PTe3F2 (P2_1/c, #14) by ML-r²SCAN and r²SCAN+rVV10 → electronic permittivity 8
GaAs/In0.125Al0.75Ga0.125P0.8125Sb0.1875 heterostructure, (001) orientation, at the in-plane lattice constant of GaP0.75Sb0.25 by ML-HSE06 with spin–orbit coupling (remark: this method failed a lab check) → hole barrier from the first layer into the second 0.4 eV
non-crystalline Sc0.52Si0.48O1.1N0.43 by an ML model of a learned potential → density 3.3 g/cm³
Ir3O3Br6·H2O (Cmm2, #35) by ML-r²SCANh (remark: without LO-TO splitting) → highest zone-center phonon frequency 3260 cm⁻¹
ZnTi35N36 (P4/mmm, #123), neutral missing nitrogen atom, μ_N at the N-rich limit by ML-r2SCAN meta-GGA → formation energy 1.2 eV
β-Al0.5In0.5GaO3/β-In0.25Ga1.75O3 heterostructure, (001) orientation, at the in-plane lattice constant of β-Al1.25In0.5Ga0.25O3 by an ML model of a dielectric-dependent hybrid with spin–orbit coupling (remark: this method failed a lab check) → hole barrier from the first layer into the second 0.2 eV
Hf5Zr5V2In8 (Pc, #7) by ML-r2SCAN meta-GGA → shear modulus 53 GPa
Mo3CIn(110) surface (Cmcm, #63) by ML-RPBE → adsorption energy of O by RPBE -0.7 eV